Estimates, from a fitted model

# ML-estimated band gap [eV]; ML-estimated enthalpy of formation [eV/atom]; ML-estimated melting temperature [kelvin]
Zn0.27Sr2.73V2O8: 3.22, -2.96, 1589
As0.63Ba2Bi1.37Se5: 0.99, -1.19, 1237
SiO1.92Te0.08: 6.21, -3.02, 1375
AgCl0.05I0.95: 2.67, -0.32, 700
Na3TiO4F3: 3.67, -2.37, 865
LiSrLaO3: 5.31, -3.12, 1920
Ga1.5Cu0.23Se2.77: 1.78, -0.70, 1275
NdTaS4: 1.42, -1.64, 1637
P-3m1 Mg2.4Ca0.6Sb2: 0.96, -0.67, 1380
Cs2MgSn3S8: 2.61, -0.97, 1027
Cd0.85Sr0.15TaO2N: 2.46, -1.94, 1779
P2Tl4S11: 2.31, -0.33, 760
K3Nb2SbSe11: 1.47, -0.80, 923
Cu1.2Rb0.8GeTe3: 0.61, -0.39, 847
Na2Si2NiSe6: 1.65, -0.75, 938
MgRu0.2Ti0.8F6: 2.93, -3.53, 1157
CsCd2Br5: 3.85, -1.33, 765
AlBa2CaN3: 1.91, -1.03, 1428
Cd4SiTe6: 1.54, -0.41, 1076
Ag2ZrCl2(SO3)2: 3.42, -1.56, 828
MgFeBi4Te7S: 0.25, -0.31, 932
Na0.5SiSr1.75S3.75Se0.25: 3.52, -1.76, 1443
F-43m GaSb4Se8: 0.97, -0.35, 872
Na2CoO2: 1.98, -1.50, 1251
CsIn3S5: 2.58, -0.95, 1213
TeBa3Se2Cl6: 2.43, -2.01, 965
InCu5Se4: 1.06, -0.29, 1196
HoNi0.92Sb0.8As0.2: 0.17, -0.99, 1756
BaTe0.5Ir0.014Se0.336S0.15: 2.76, -2.14, 1876
Pmmn Tl2Au4Te0.18S2.82: 1.50, -0.18, 766
Zr1.86Au0.95Ag0.05Se4: 0.77, -1.17, 1510
Si0.43Ge0.57: 0.98, -0.03, 1266